Neither calculated nor measured, every value below is a machine-learned model's estimate of what the named method would find. Some random noise has been added.

The separation energy per unit area (after relaxation, impurity kept on the side that minimizes the energy) obtained with ML-predicted DFT-r2SCAN for a layer of Cu (111) on a substrate of β-gallia-type Ga2O3 (100) with 9.5 hydrogen atoms per square nanometre sandwiched between them (remark: not checked against measurements) is 0.2 J m-2.
The relaxed separation work (lower of the values for leaving the impurity on the film or on the substrate) for the Ni (001)/RuO2 (110) junction incorporating nitrogen at 0.15 monolayer coverage (remark: not checked against measurements), according to ML-predicted DFT-r2SCAN, is 2.0 J m-2.
Checked the ML-predicted r2SCAN+rVV10 relaxed adhesion energy (work per area to split the interface, minimized over which surface keeps the impurity) for a film of Ta (110) on TiN (001) with magnesium at a coverage of 0.50 ML at the interface (remark: this method has passed no lab check, and failed one on pairs that react) and got 1.85 J m-2.
The ML-predicted r2SCAN+rVV10 functional places the interfacial work of separation for the Ni (001)/tetragonal zirconia-type ZrO2 (101) interface after the addition of magnesium impurities at 1.3e15 cm⁻² (remark: this method failed a lab check: a work of adhesion's change between two substrates) at 1.2 J m-2.
Applied to the interface between Au (111) and VB (101) containing 8.9 atoms of nitrogen per square nanometre (remark: not checked against measurements), ML-predicted DFT-r2SCAN gives the relaxed work of adhesion as 0.3 J m-2.
The work of separation after relaxation that ML-predicted r2SCAN+rVV10 assigns to a film of Cr (110) on Y2O3 (110) with 5.1e14 atoms/cm² of oxygen at the interface (remark: this method failed a lab check: a work of adhesion's change between two substrates) is 1.0 J m-2.
When the Ag (001)-on-Ta-terminated Ta2B (001) interface carrying sulfur at 2/3 monolayer coverage (remark: this method has passed no lab check, and failed one on pairs that react) is treated with ML-predicted r2SCAN+rVV10, the interfacial work of separation is 1.2 J m-2.
Property: work of separation (relaxed, with the impurity staying on whichever surface gives the lower energy); system: the Tl (0001)/NbB (111) junction incorporating 7.3 atoms of fluorine per square nanometre (remark: not checked against measurements); ML-predicted DFT-r2SCAN value: 0.8 J m-2.
The ML-predicted DFT-r2SCAN value of the work of adhesion (energy per area to part the interface into relaxed surfaces, leaving the impurity where the energy is lower) for Pd (111) on polar orthorhombic hafnia-type HfO2 (210) with boron at 9.6 atoms per nm² between them (remark: not checked against measurements) is 1.52 J m-2.
The ML-predicted r2SCAN+rVV10 relaxed interfacial work of separation for Ru (0001) deposited over 10.5 carbon atoms per square nanometre on PbO (001) (remark: this method failed a lab check: a work of adhesion's change between two substrates) is 0.5 J m-2.
For reference, the ML-predicted r2SCAN+rVV10 work of separation (relaxed, with the impurity staying on whichever surface gives the lower energy) for Pd (001) deposited over sulfur at 9.8 atoms per nm² on corundum-type Al2O3 (11-20) (remark: this method failed a lab check: a work of adhesion's change between two substrates) is about 0.4 J m-2.
